Estimates from a network trained on simulations for materials that may not exist (not simulated directly).

ML-r2SCAN predicts that La5Sb3 (space group P4/mmm) has a r2SCAN plasma frequency of 3.0 eV. ML-r2SCAN+rVV10 with HSE06 band edges predicts that a Td-MoTe2 contact to MoSi2N4 monolayer (remark: this method failed a lab check) has an electron Schottky barrier of 1.0 eV. ML-r2SCAN+rVV10 predicts that a neutral Te vacancy in KBa7Bi2SbTe3 (space group P1) (Te-rich) has a formation enthalpy of 4.6 eV. ML-RPBE predicts that the (0 1 0) surface plane of Al2SnV (space group Cmcm) has a DFT (RPBE) adsorption energy for H* of 0.1 eV. ML-r2SCAN gives the (0 1 2) surface plane of CaFeGa4 (space group Pmma) a work function φ of 3.9 eV. ML-PBEsol + SOC gives Ge2Mg2Pt (space group C2/m) an electron-phonon resistivity at 300 K of 30 μΩ-cm. ML-HSE06 predicts that Ca4Sc10Mn6O25 (space group P63/m) has an optical dielectric constant of 4.0. ML-HSEsol gives Ge2Mg3SnP4 (space group Cm) an optical dielectric constant of 10.